Estimates, from a fitted model

For each compound: ML-estimated phononic thermal conductivity [W/(m K)]; ML-estimated highest zone-centre phonon frequency [wavenumbers]
CsLi<sub>5</sub>Te<sub>3</sub> is 1.61, 344
In<sub>0.75</sub>Al<sub>0.25</sub>SbCo<sub>2</sub> is 3.18, 322
YAuAl is 4.45, 282
ordered Mg<sub>1.5</sub>Zn<sub>0.5</sub>Br (No. 194) is 1.62, 293
CeLiAs<sub>2</sub> is 2.78, 324
Al<sub>6</sub>PdRu is 2.87, 412
Ba<sub>2</sub>Mg<sub>3</sub>Cu<sub>9</sub>As<sub>7</sub> (No. 174) is 1.37, 262
TiBi<sub>2</sub>Te is 1.82, 206